Machine-learning estimates, not calculations

ML-predicted r2SCAN+rVV10 run on tetragonal NdOBr(001) covered by tetragonal TiAl3(001) (remark: this method failed a lab check: work of separation) finished: W_sep = 0.4 J m-2
ML-predicted r2SCAN+rVV10 run on rhombohedral SmSI(0001) covered by tetragonal MgSiAs2(100) finished: W_sep = 0.2 J m-2
ML-predicted r2SCAN+rVV10 run on orthorhombic Pd7Se4(010) covered by C15 ZrW2(100) finished: W_sep = 4.6 J m-2
ML-predicted r2SCAN+rVV10 run on hexagonal TaSi2(10-10) covered by delafossite PtCoO2(0001) finished: W_sep = 5.7 J m-2
ML-predicted r2SCAN+rVV10 run on cubic YP(100) covered by WC-type ZrTe(11-20) finished: W_sep = 1.1 J m-2
ML-predicted r2SCAN+rVV10 run on monoclinic AlNbO4(20-1) covered by trigonal SrMg2Bi2(10-11) finished: W_sep = 0.6 J m-2
ML-predicted r2SCAN+rVV10 run on rock-salt TmN(100) covered by rhombohedral NiS(02-21) (remark: this method failed a lab check: work of separation) finished: W_sep = 1.4 J m-2
ML-predicted r2SCAN+rVV10 run on tetragonal TiAl(110) covered by α-Pt2Si(100) finished: W_sep = 3.7 J m-2
ML-predicted r2SCAN+rVV10 run on cubic Mo3Ga(100) covered by monoclinic TaSe3(10-2) finished: W_sep = 2.2 J m-2
ML-predicted r2SCAN+rVV10 run on triclinic Nb2Se9(001) covered by cubic AlAs(110) finished: W_sep = 0.4 J m-2
ML-predicted r2SCAN+rVV10 run on tetragonal Ta5Si3(211) covered by orthorhombic Hf3AlN(001) finished: W_sep = 3.5 J m-2
ML-predicted r2SCAN+rVV10 run on rhombohedral Ga2O3(01-12) covered by trigonal AlPO4(10-10) finished: W_sep = 1.1 J m-2
ML-predicted r2SCAN+rVV10 run on P63/mcm Zr5Si3(10-10) on P63/mmc Hf(10-11) finished: W_sep = 3.7 J m-2
ML-predicted r2SCAN+rVV10 run on cubic Cu3TaSe4(110) covered by fluorite-type NiSi2(110) (remark: this method failed a lab check: work of separation) finished: W_sep = 1 J m-2
ML-predicted r2SCAN+rVV10 run on L12 Ni3Si(111) covered by fcc Cu(100) finished: W_sep = 3.7 J m-2
ML-predicted r2SCAN+rVV10 run on cubic Ge(110) covered by tetragonal YSi2(001) (remark: this method failed a lab check: work of separation) finished: W_sep = 1.4 J m-2